Source of all values: a machine-learned model estimating the named method's output, not calculations or measurements. Some random noise has been added.

The ML-HSE06 prediction for the pairing energy (> 0 is attractive) for neutral pair from neutral constituents of a pair made of a substitutional As impurity at the Si site and an interstitial Pd atom in zinc-blende Si₀.₅Ge₀.₅ (compositionally ordered alloy) is 0.2 eV.
The ML-r²SCAN+rVV10 functional places the relaxed work of separation for the TiN(001)/TaSi₂(101̄1) interface with a sheet density of 7.2e14 B atoms per cm² (remark: this method has passed no lab check, and failed one on pairs that react) at 1.9 J m⁻².
At the ML-HSE06 level, the pair binding energy for neutral pair from neutral constituents (positive means attraction) for vanadium on Si's site next to Zr on Ge's site in zinc-blende SiGe (F-43m, an ordered alloy) is 2.43 eV.
Density functional theory with ML-HSE06 puts the pair binding energy (neutral pair from neutral constituents, isolated defects minus complex) for Nb in an interstitial position neighboring Zn in an interstitial position in zinc blende SiGe (F-43m, ordered alloy structure) at 0.95 eV.
The ML-HSE06 data give the binding energy (positive if they attract) (between neutral defects) for a bromine dopant on an oxygen site neighboring an aluminum dopant on a silicon site in alpha-quartz SiO$_{2}$ (P3$_{2}$21) as about 6.8 eV.
Evaluating the binding energy (neutral pair from neutral constituents, positive means attraction) for the Ti-Se pair (Tiᵢ–Se_{Si}) in diamond cubic silicon (Fd3̄m) with ML-HSE06 gives about 0.7 eV.
Method: ML-r2SCAN; property: separation energy per unit area (after relaxation, impurity kept on the side that minimizes the energy); structure: Mo₂N(100) coated with In(101), with N at a coverage of 0.43 ML at the boundary (remark: not checked against measurements); value: about 1.0 J m⁻².
Q: What is the ML-HSE06 pairing energy (neutral defects, positive = bound) for the Bi-Ag pair (Bi(Te)–Ag(i)) in zinc blende cadmium telluride (F-43m)? A: 1.7 eV.
Density functional theory with ML-HSE06 puts the pairing energy for neutral pair from neutral constituents (> 0 is attractive) for a calcium-on-germanium substitution complexed with an interstitial chromium atom in zinc-blende SiGe (atomically ordered alloy) at 2.3 eV.
The predicted binding energy (positive if they attract) (between neutral defects) for the Cd–P complex (CdGe–PO) in rutile germania (P42/mnm, No. 136), using ML-HSE06, is about 2.6 eV.
Result for S on As's site next to interstitial F in CuAu-I ordered InGaAs2 (P-4m2, an ordered alloy), ML-HSE06 level, binding energy E_b (neutral defects, isolated defects minus complex): 1.2 eV.
Going by ML-r²SCAN+rVV10, the relaxed separation energy per unit area for the interface between Cu(001) and W₅Si₃(101) containing Zr at a dose of 9.7e14 cm^-2 (remark: this method has passed no lab check, and failed one on pairs that react) should be 3.63 J m⁻².
ML-r2SCAN segregation energy (best interface site versus semiconductor bulk, negative values favour pile-up) for the NiSi (MnP type)/SiGe(100) heterointerface hosting a single O interstitial (remark: an idealized interface): -2.25 eV.
The table lists the ML-HSE06 association energy (energy released on pairing, with all species neutral) for a defect pair in 1L-MoSe₂ with the Bi-on-Mo substitution next to Sn on the Mo sublattice as about 0.9 eV.
If ML-r²SCAN+rVV10 is used for SnO₂(101) covered first with an amount of H equivalent to 0.95 ML and then with Pd(001) (remark: this method failed a lab check: a work of adhesion's change between two substrates), the resulting relaxed separation work is about 1.22 J m⁻².
The value we adopt for the ML-r2SCAN bulk-to-interface segregation energy of the TaN/Si(111) heterointerface hosting Sn at a site normally held by Si (remark: an idealized interface) is about -0.34 eV.
